Surrogate-model predictions for possibly hypothetical materials (not first-principles results):

crystal & space group & system & theory & remark & result \\
\hline
FrPb2Cl5 & I4/mcm & - & ML-r2SCAN+rVV10 & - & highest zone-centre LO frequency 221 1/cm \\
Cu1 Ge2 Lu1 P4 & No. 164 & - & ML-r2SCAN+rVV10 & - & magnetization M 0.000 Bohr magnetons per atom \\
Al8 Eu1 Mn4 & No. 139 & - & ML-r²SCAN & - & imaginary part of the interband dielectric function at 0.75 eV 50.4 \\
cubic Laves phase PrPt$_{2}$ (111) with a tetragonal dizirconium silicide (101) overlayer & - & - & ML-r2SCAN+rVV10 & - & Φ(Zr$_{2}$Si) − Φ(PrPt$_{2}$) -0.67 eV \\
Be1 Bi1 Cs1 Te3 & No. 63 & at a temperature of 300 K & ML-r2SCAN+rVV10 & - & phonon frequency below which 90% of the heat is carried 100 1/cm \\
amorphous P74Au26 oxynitride with 23% N & - & - & ML-r2SCAN with HSE06's shift & a learned potential made the glass; this method failed a lab check & refractive index at 633 nm 1.815 \\
Cr1 O4 Rh1 & No. 98 & - & ML-r2SCAN+U shifted to the HSE06 gap & - & birefringence value (Δn) at λ = 589 nm 0.66 \\
Br9 Os2 S1 Y1 & No. 186 & - & ML-r2SCAN+rVV10 and HSE06 & - & maximum polar LO phonon wavenumber 414 1/cm \\